Estimated by a model fitted to DFT

Pm-3m VIr3(100) on Cmcm ScGe2(010) | ML-r²SCAN+rVV10 | work of separation: 5.3 J/m²
PdAs₂(100) (Pa-3) covered by LuS(100) (Fm-3m) | ML-r²SCAN+rVV10 | work of separation: 2.1 J/m²
RuGa₂(001) (Fddd) covered by TiH₂(101) (I4/mmm) | ML-r²SCAN+rVV10 (remark: this method failed a lab check: work of separation) | work of separation: 2.5 J/m²
P63/mmc Be(0001) on P-3m1 TiTe2(0001) | ML-r²SCAN+rVV10 | work of separation: 0.4 J/m²
LaPt₂(100) (Fd-3m) covered by CoSi(100) (P2₁3) | ML-r²SCAN+rVV10 | work of separation: 2.8 J/m²
IrSb₃(110) (Im-3) covered by Cu₃NbS₄(110) (P-43m) | ML-r²SCAN+rVV10 | work of separation: 1.2 J/m²
Mo₃B₂(100) (P4/mbm) covered by HoTe(100) (Fm-3m) | ML-r²SCAN+rVV10 | work of separation: 2.6 J/m²
Li(100) (Im-3m) covered by Cu(111) (Fm-3m) | ML-r²SCAN+rVV10 | work of separation: 2 J/m²
Pm-3m LaPb3(100) on Fm-3m Cu(110) | ML-r²SCAN+rVV10 | work of separation: 2.3 J/m²
Ca₃PN(110) (Pm-3m) covered by ZrRh₃(110) (Pm-3m) | ML-r²SCAN+rVV10 (remark: this method failed a lab check: work of separation) | work of separation: 2.4 J/m²
Pm-3m YbIn(100) on Fm-3m Cu(110) | ML-r²SCAN+rVV10 | work of separation: 3.2 J/m²
NbO(100) (Pm-3m) covered by NbTe₄(100) (P4/mcc) | ML-r²SCAN+rVV10 | work of separation: 2.1 J/m²